Estimates, from a fitted model

# ML-estimated volume modulus [GPa]; ML-estimated formation enthalpy [eV/atom]; ML-estimated Debye θ [kelvin]
CeZn4As12, 59 -0.35 281
Fe3Al2Ge3, 130 -0.22 459
ErPSe4, 34.7 -0.96 193
Mn(ClO4)2, 20.7 -0.39 286
Au0.4Pd0.6Te2, 57 -0.21 187
Cu2MnPt, 150 -0.22 285
Sr3ScSiN4, 94 -1.38 414
Zr3Mn2Ga6, 118 -0.55 370
Cr2TlIBr2O5, 30.0 -1.30 207
Yb0.9Zn0.1P, 94 -1.36 274
Al19O11, 122 -1.95 667
CuFeGaO4, 169 -1.67 506
SiHO, 14.8 -1.46 339
cubic Ce3InO0.609Te0.261 (Pm-3m, no. 221), 60 -1.25 202
B13Ag2, 182 -0.03 793
Fe0.77Mn0.23, 139 0.01 440